In place of calculations or measurements, all entries below give a machine-learned model's estimate of what the named method would yield. Some random noise has been added.

Result for the Nb interstitial at the Si(110) face beneath a layer of W (remark: an idealized interface), ML-predicted r2SCAN level, segregation energy (minimum dopant energy over interface sites minus its energy within the semiconductor): -1.6 eV.
Entry for the Fe interstitial at the interface that SiGe(110) forms with Al (remark: an idealized interface): ML-predicted r2SCAN segregation energy (best interface site versus semiconductor bulk, negative values favour pile-up) = -2.25 eV.
ML-predicted r2SCAN predicts the interfacial segregation energy (energy at the preferred interface site, taking the semiconductor interior as zero) for the CuGa2 (relaxed from COD 1524302)/Si(111) heterointerface hosting a single P atom replacing Si (remark: an idealized interface) to be -1.1 eV.
Question: For one Hf atom in place of a host Ge atom paired with a single Zr atom replacing Si at nearest-neighbour distance in SiGe, what is the binding energy (cost of moving the two defects far apart, all species neutral) in ML-predicted HSE06? Answer: 2.19 eV.
We report the ML-predicted HSE06 binding energy (neutral pair relative to its separate neutral parts, positive if bound) for the 1NN complex of substitutional N on the O site with a vacant Zr site in HfZrO4 (Pc) as 2.5 eV.
For a single Si atom replacing Ge at the interface that Ge(001) forms with NbB2 (AlB2 type) (remark: an idealized interface), we find the ML-predicted r2SCAN segregation energy per dopant atom to be 0.09 eV.
For an interstitial Ag atom at the plane of contact between CoSi2 (fluorite type) and Ge(110) (remark: an idealized interface), the segregation energy (energy change on moving the dopant from inside the semiconductor to its most stable interface site) expected from ML-predicted r2SCAN is -0.96 eV.
Turning to the Al3V cluster in germanium after capturing the Ag interstitial, the ML-predicted HSE06 incremental binding energy (separate cluster and interstitial minus the combined complex, all neutral) amounts to 2.80 eV.
According to ML-predicted r2SCAN, the relaxed work of adhesion for Sn(100) in contact with LiF(001) (rock salt structure) across an interface containing 9.9e14 atoms/cm² of O (remark: not checked against measurements) equals 0.4 J/m².
The ML-predicted r2SCAN prediction for the segregation energy per atom (most stable interface position minus a position inside the semiconductor) of Na at an interstitial site sitting between the YIn3 film and the Ge(111) surface (remark: an idealized interface) is -0.3 eV.
Based on ML-predicted r2SCAN, the segregation energy (minimum dopant energy over interface sites minus its energy within the semiconductor) for one Li atom in an interstitial position located at the Si(111)/TiAl3 (D022) boundary (remark: an idealized interface) is estimated at -0.5 eV.
Turning to Sb on the Ga sublattice and Fe at a site normally held by Ga on neighbouring sites in zinc-blende GaP, the ML-predicted HSE06 pairing energy (isolated neutral defects minus neutral pair, positive if bound) amounts to 1.0 eV.
Method: ML-predicted HSE06; property: interstitial trapping energy; structure: an interstitial Al atom attached to the BeV cluster in Si (remark: all defects neutral); value: 5.1 eV.
